{"formula": "KB(OH)4", "sg": "P212121", "xc": "ML-r2SCAN", "splitting between the lowest and second-lowest conduction bands [eV]": 1.30}